{"formula": "a-Te-In-Ge (44 at.% In and 2 at.% Ge, balance Te)", "xc": "ML-r2SCAN+rVV10", "remark": "a learned potential made the glass", "Young's modulus (Y) [GPa]": 29.5}
{"formula": "amorphous lithium aluminum oxide (Li0.5Al0.5O)", "xc": "ML-r2SCAN+rVV10", "remark": "a learned potential made the glass", "Young's modulus (Y) [GPa]": 103}
{"formula": "a-S-Si (43 at.% Si, balance S)", "xc": "ML-r2SCAN+rVV10", "remark": "a learned potential made the glass", "Young's modulus (Y) [GPa]": 20.3}
{"formula": "amorphous silicon boron phosphorus oxide (Si0.47B0.31P0.22O1.955)", "xc": "ML-r2SCAN+rVV10", "remark": "a learned potential made the glass", "Young's modulus (Y) [GPa]": 49.2}